Estimates for ideal, clean interfaces

Calculations on Re (0001) on HoAs (100) with ML-predicted r2SCAN+rVV10 yield a work of separation per unit area of 2.4 J/m2.